an ML model of the study of adsorption in HSE06+D4 (starting from r²SCAN's structures) predicts that the ReMoWTa (331) surface (space group F4̄3m, cubic) has a ΔE_H* (HSE06+D4) of -1.16 eV.

ML-r2SCAN meta-GGA predicts that the (110) surface of NiRh6Al5 (space group Cmmm) has a DFT-r2SCAN NH₃ adsorption energy of -1.03 eV.

ML-RPBE gives the Ru₂VTi (001) surface (space group P4/mmm, tetragonal) an E_ads of CO (RPBE) of -2.03 eV.

ML-RPBE gives the ZnGaMg₂ (112̄) surface (space group P2₁/m, monoclinic) a RPBE-calculated hydrogen adsorption energy ΔE_H* of 0.00 eV.

ML-r2SCAN meta-GGA predicts that the Al₅Ta₂ (101̄3) surface (space group P6₃/mmc, hexagonal) has a meta-GGA (r2SCAN) adsorption energy for *H of -0.67 eV.

an ML model of the study of adsorption in HSE06+D4 (starting from r²SCAN's structures) predicts that the (01-15) surface of Te2Co2Al (space group R-3m) has a ΔE_O* (HSE06+D4) of 0.33 eV.

an ML model of the study of adsorption in HSE06 (starting from r²SCAN's structures) gives the CuMg₂As₂O₈ (001) surface (space group P1̄, triclinic) an OH adsorption energy (HSE06) of 2.51 eV.

an ML model of the study of adsorption in HSE06 (starting from r²SCAN's structures) gives the Zn₄NiTe₇Pt₄ (213̄1) surface (space group R3̄, rhombohedral) a ΔE_H* (HSE06) of -0.28 eV.

an ML model of the study of adsorption in HSE06+D4 (starting from r²SCAN's structures) gives the Fe₇Cu₂Ag₁₂ (0001) surface (space group P3̄, trigonal) a ΔE_H* (HSE06+D4) of 0.02 eV.

ML-RPBE gives the Pt₂NiCuAlHf (0001) surface (space group R3̄, rhombohedral) a RPBE-calculated hydrogen adsorption energy ΔE_H* of -0.07 eV.

an ML model of the study of adsorption in HSE06+D4 (starting from r²SCAN's structures) predicts that the Ti₄BN₂ (311̄) surface (space group C2/m, monoclinic) has an adsorption energy E_ads of CO calculated using HSE06 with the D4 dispersion correction of -3.24 eV.

an ML model of the study of adsorption in HSE06 (starting from r²SCAN's structures) gives the Ti₂₈Li₄Si₇Ge₂₄ (100) surface (space group Pmm2, orthorhombic) a ΔE_H* (HSE06) of -0.81 eV.

ML-BEEF-vdW, on RPBE's structures gives the PdEu₂BaO₅ (221) surface (space group P4/mbm, tetragonal) a ΔE_OH* (BEEF-vdW) of -0.16 eV.

an ML model of the study of adsorption in HSE06+D4 (starting from r²SCAN's structures) gives the Ir₃SmB₂ (101̄1) surface (space group P6/mmm, hexagonal) a ΔE_H* (HSE06+D4) of -0.98 eV.

ML-r2SCAN meta-GGA gives the GaMgSrBa (311) surface (space group F4̄3m, cubic) a meta-GGA (r2SCAN) adsorption energy for *N of -1.12 eV.

ML-r2SCAN meta-GGA predicts that the Mg₆C₃N (011̄2) surface (space group R3, rhombohedral) has a meta-GGA (r2SCAN) adsorption energy for *F of -2.58 eV.